Values estimated by a neural network for possibly hypothetical materials (not calculations)

a-Ge$_{0.72}$Y$_{0.22}$Zn$_{0.06}$O$_{1.83}$ was studied in ML-r2SCAN+rVV10 (remark: a learned potential made the glass), where its density ρ equals 4.55 g cm⁻³.

Aluminum at the tellurium position in cubic ordered Zn$_{0.75}$Mg$_{0.25}$Te (space group No. 215) was studied in ML-hybrid DFT (HSE06) (remark: further charges may be stable), where its (0/-) thermodynamic transition level above the valence band edge equals 1.21 eV.

the (20$\bar{1}$) monoclinic BeZnMgS$_{3}$ surface (space group No. 9) was studied in ML-r2SCAN+rVV10, where its surface energy γ equals 0.72 J/m².

the ($\bar{1}$11) triclinic Mg$_{5}$ZnV$_{6}$ surface (space group No. 2) was studied in ML-DFT (r2SCAN), where its vacuum work function equals 3.89 eV.